Estimates, from a fitted model

For each compound: ML-estimated Debye temperature [K]; ML-estimated average volume per atom [Å^3]; ML-estimated total thermal conductivity [W/m·K]; ML-estimated elastic modulus [GPa]
RbSrF3 = 290, 20, 2.37, 55
Co0.2Ni0.8 = 460, 10.9, 124, 230
BaBi2Ru = 160, 30, 4.83, 61
SmGd9Zr3CoSi17 = 380, 19.7, 5.3, 160
BaMgGeS4 = 260, 25, 1.27, 48
B2Ir3 = 300, 11.4, 20.5, 260
Al0.468Ge0.56Ni2.912Co0.06 = 450, 11.5, 18.7, 220
Sr2Ca2SnW2O12 = 410, 13.0, 1.47, 150
CaAlGe = 290, 23, 13.9, 80
Ir6W6C = 350, 14.1, 16.6, 440
YInIr = 220, 21, 13.2, 110
LaBa0.8Sr0.2NiO4 = 360, 13.8, 3.07, 150
Zr1.25Ti0.75SiN6 = 710, 10.3, 10.3, 300
La5SiSb3Te (#1) = 220, 32, 1.41, 79
TiBNi = 620, 10.5, 22.0, 330
MnPdBi3 = 110, 25, 7.9, 32